Approximate values: calculated results with some random noise added.

For diffusion of Al-site Mg via Al vacancies in θ-aluminum oxide (No. 12, charge state -4), approximate hybrid DFT (HSE06) gives the migration energy (E$_m$) parallel to [0 1 0] as 2.14 eV.
For SnSb$_2$Te$_4$/PtSTe bilayer (remark: this method failed a lab check: barrier for holes), the valence band offset (bottom layer relative to the top layer) expected from approximate r²SCAN+rVV10 with HSE06 band edges is about 0.4 eV.
The approximate hybrid DFT (HSE06) data give the pairing energy for neutral defects (positive = bound) for Al on Ge's site next to Al on Ge's site in diamond-cubic Ge (Fd-3m) (remark: Al_Ge–Al_Ge(0) may not be converged) as about -0.27 eV.
Approximate DFT (r2SCAN) | diffusion of Co-site Pt via Co vacancies in hcp cobalt (No. 194) | diffusion activation energy Q | 2.2 eV
Method: approximate hybrid DFT (HSE06); property: pairing energy for neutral defects (positive = bound); structure: a vacancy–Si defect pair (V$_{\mathrm{Ga}}$–Si$_{\mathrm{Ga}}$) in gallium(III) phosphide (remark: Si_Ga–v_Ga can rearrange into a lower defect; v_Ga can rearrange into a lower defect); value: about 2.1 eV.
The short answer is that the approximate PBE0 pairing energy for Si$_{\mathrm{Hf}}^{0}$ + H$_{\mathrm{i}}^{+1}$ → (Si$_{\mathrm{Hf}}$–H$_{\mathrm{i}}$)$^{+1}$ (positive = bound) for a H–Si defect pair (H$_{\mathrm{i}}$–Si$_{\mathrm{Hf}}$) in zircon-type hafnium orthosilicate is about 1.00 eV.
Entry for a Sr–Ca defect pair (Sr$_{\mathrm{Zr}}$–Ca$_{\mathrm{Zr}}$) in monoclinic zirconium dioxide (No. 14): approximate DFT (r2SCAN) metastable transition level ε(−3/−4) measured from the VBM = about 0.83 eV.
The entry for an O–Al defect pair (O$_{\mathrm{i}}$–Al$_{\mathrm{Ge}}$) in germanium records the approximate hybrid DFT (HSE06) pairing energy for neutral defects (positive = bound) as about 0.79 eV.
The approximate r²SCAN+rVV10 value of the ideal work of separation (unrelaxed) for monolayer α-In2Se3 (octahedral In down) on Re(0001) (remark: the sheet didn't stay whole) is 2.9 J/m².
Within approximate DFT (r2SCAN), the max. E$_{TS}$ over solute jumps for diffusion of Ni-site Mn via Ni vacancies in fluorite-type nickel disilicide (No. 225) (remark: The final single points moved r2SCAN's barrier by +0.35 eV, so it depends on the k-points, or on which electronic state a run finds; In r2SCAN the search met a form with two or more host atoms on other elements' sites, 1.5 eV under the path's top; The r2SCAN search in 96 sites also met a path whose top is at only about 3.0 eV) comes to 4.0 eV.
Note that the approximate DFT (r2SCAN) work of separation W$_{sep}$ without relaxation for the crystalline TiW/a-ZrO$_2$ interface, with 7 O/nm² at the interface (remark: a learned potential made the glass) is 3.68 J/m².
For the pairing energy for neutral defects (positive = bound) of a Sb–Ga defect pair (Sb$_{\mathrm{Si}}$–Ga$_{\mathrm{Si}}$) in zinc-blende GeSi (ordered alloy), approximate hybrid DFT (HSE06) yields about 1.26 eV.
Here the valence band offset (bottom layer relative to the top layer) for MoSi2N4 on WSTe (remark: this method failed a lab check: barrier for holes) is given by approximate r²SCAN+rVV10 with HSE06 band edges as 1.3 eV.
The short answer is that the approximate r²SCAN+rVV10 with HSE06 band edges conduction band offset (film relative to the substrate) for a Fm-3m KCl (100)/P-43n Ag$_3$PO$_4$ (100) stack is 2.32 eV.
If approximate HSE06+SOC is used for the AlSb–InAlSb (In fraction 0.3125) heterointerface (substrate: AlSb(001)), the resulting valence band offset (first layer relative to the second layer) is about -0.3 eV.
Note on single-layer SnS supported on 1T-TaSe$_2$: ideal work of separation (unrelaxed) with approximate r²SCAN+rVV10 is about 0.71 J/m².
